# Machine-learning estimates for known or invented materials

non-crystalline S-As-Se (40 at.% As and 16 at.% Se, balance S) was studied in ML-r2SCAN with HSE06's shift (remark: a learned potential made the glass; this method failed a lab check), where its predicted E_g (Tauc) equals 1.87 eV.

Within ML-r2SCAN+rVV10, non-crystalline silicon zinc hafnium oxide (Zn/(Si+Zn+Hf) = 0.32, Hf/(Si+Zn+Hf) = 0.2) (remark: a learned potential made the glass) is found to have a material density of 4.65 g/cm³.

Within ML-r2SCAN with hybrid band edges, amorphous ErTaO4 on GaAs (remark: a learned potential made the glass; this method failed a lab check; 4f levels left out) is found to have a conduction band offset (insulator relative to the semiconductor) of 1.69 eV.

Vacancy-mediated N self-diffusion in KCeW4N7O (space group P1) (path: the easiest) was studied in ML-r2SCAN on a learned potential's paths, where its migration energy equals 1.79 eV.

Al2SiO5 (space group Cc) was studied in ML-r2SCAN, where its modulus of elasticity in shear equals 133 GPa.

Within ML-r2SCAN+rVV10 with HSE06 band edges, a Gd2BiO2(001) contact on BeS(100) (remark: this method failed a lab check; 4f levels left out) is found to have a φ_Bn of 1.16 eV.

Within ML-r2SCAN, La3MgZn2 (space group P4/mmm) is found to have an electron-phonon resistivity at 300 K of 81 μΩ·cm.

NaZnSnPS (space group R3m) was studied in ML-r2SCAN (remark: without LO-TO splitting), where its top zone-centre optical mode equals 330 cm^-1.

non-crystalline Te-As-Ge-Se (27 at.% As, 23 at.% Ge and 11 at.% Se, balance Te) was studied in ML-r2SCAN+D3 (remark: a learned potential made the glass), where its E_form equals 0.06 eV per atom.

Within ML-r2SCAN, the (20-21) surface of PtYNi (space group P-62m) is found to have a surface formation energy of 1.47 J m⁻².

non-crystalline boron zinc indium oxide (Zn/(B+Zn+In) = 0.37, In/(B+Zn+In) = 0.15) was studied in ML-r2SCAN+rVV10 (remark: a learned potential made the glass), where its E_form equals -2.12 eV per atom.

Within ML-r2SCAN+rVV10, BaSrTl2Rh10S16O2 (space group Cc) (at 300 kelvin) is found to have a lattice thermal conductivity without isotope scattering of 1.21 W/m-K.